Estimated by a model fitted to DFT

corundum (Al2O3), substitutional C on the O sublattice paired with a Li atom occupying an Al site / ML-HSE06 (remark: shallow levels aren't counted) / transition level above valence band (-3/-4) 5.56 eV
rock-salt MgO, interstitial Y atom, q = +3 / estimated HSE06 / rate-limiting migration barrier 2.62 eV
zinc-blende SiGe, Ag on Ge's site next to Zn on Ge's site, an ordered alloy / surrogate HSE06 / binding energy (positive if they attract) (Ag_Ge(-1) + Zn_Ge(-2) → Ag_Ge–Zn_Ge(-3)) -0.19 eV
4H-SiC (space group P63mc), Mg replacing a Si atom next to O substituting for Si / ML-predicted HSE06 (remark: shallow levels aren't counted) / +1/0 level relative to the VBM 0.43 eV